# Properties predicted by machine learning for real and hypothetical materials (not simulated directly)

Compound & Functional & Remark & Work of separation W_sep [J m⁻²] \\
\hline
ZrNi3(10-10) (P63/mmc) on top of AlP(110) (F-43m) & ML-r²SCAN+rVV10 & this method failed a lab check & 2.81 \\
Pm-3m SrMnO3(100) on Pbca HfO2(001) & ML-r²SCAN+rVV10 & this method failed a lab check & 2.39 \\
Hf(10-10) (P63/mmc) on top of BaO(100) (Fm-3m), lattice match 2 & ML-r²SCAN+rVV10 & this method failed a lab check & 1.66 \\
I4/mmm Pt2Si(101) on Pm-3m FeCo(110) & ML-r²SCAN+rVV10 & this method failed a lab check & 3.43 \\
Ag(100) (Fm-3m) on top of AgAlSe2(101) (I-42d) & ML-r²SCAN+rVV10 & this method failed a lab check & 1.07 \\
CaHBr(001) (P4/nmm) on top of SrMg2As2(0001) (P-3m1), lattice match 3 & ML-r²SCAN+rVV10 & this method failed a lab check & 0.29 \\
Fm-3m SrSe(100) on R-3m BaGeF6(10-10) & ML-r²SCAN+rVV10 & this method failed a lab check & 0.39 \\
PrH2(111) (Fm-3m) on top of LiTl(110) (Pm-3m) & ML-r²SCAN+rVV10 & this method failed a lab check & 1.12 \\
Immm RbO(001) on Ia-3 Y2O3(110) & ML-r²SCAN+rVV10 & this method failed a lab check & 0.53 \\
MoO3(100) (Pnma) on top of CaMg2N2(10-11) (P-3m1) & ML-r²SCAN+rVV10 & this method failed a lab check & 1.11 \\
KBr(100) (Fm-3m) on top of Ge2Sb2Te5(0001) (P-3m1) & ML-r²SCAN+rVV10 & this method failed a lab check & 0.21 \\
MgTi2O5(110) (Cmcm) on top of B(10-11) (R-3m) & ML-r²SCAN+rVV10 & this method failed a lab check & 2.24 \\
GeTe(11-20) (R3m) on top of Au(100) (Fm-3m) & ML-r²SCAN+rVV10 & this method failed a lab check & 1.40 \\
Cu2CdGeTe4(001) (I-42m) on top of CuS2(100) (Pa-3) & ML-r²SCAN+rVV10 & this method failed a lab check & 0.56 \\
InSe(0001) (P-6m2) on top of K2HgO2(001) (I4/mmm) & ML-r²SCAN+rVV10 & this method failed a lab check & 0.21 \\
TiIr3(100) (Pm-3m) on top of MgMoN2(10-12) (P63/mmc) & ML-r²SCAN+rVV10 & this method failed a lab check & 3.71 \\
Fe3Si(111) (Fm-3m) on top of PdF4(110) (Fdd2) & ML-r²SCAN+rVV10 & this method failed a lab check & 5.18 \\
K(110) (Im-3m) on top of BaS(100) (Fm-3m) & ML-r²SCAN+rVV10 & this method failed a lab check & 0.27 \\
RuAl(110) (Pm-3m) on top of Sb(111) (Fd-3m) & ML-r²SCAN+rVV10 & this method failed a lab check & 2.19 \\
Au(111) (Fm-3m) on top of BaO(100) (Fm-3m) & ML-r²SCAN+rVV10 & this method failed a lab check & 0.75 \\
Sm(0001) (P63/mmc) on top of PtS(110) (P42/mmc) & ML-r²SCAN+rVV10 & this method failed a lab check & 3.58 \\
HgCdTe2(112) (P-4m2) [zincblende (110)] on top of SrMg2N2(0001) (P-3m1) & ML-r²SCAN+rVV10 & this method failed a lab check & 0.60 \\
MoSi2(001) (I4/mmm) on top of Ca2AsI(10-14) (R-3m) & ML-r²SCAN+rVV10 & this method failed a lab check & 1.05 \\
V3Ge(100) (Pm-3n) on top of ZnGeP2(100) (I-42d) & ML-r²SCAN+rVV10 & this method failed a lab check & 3.04 \\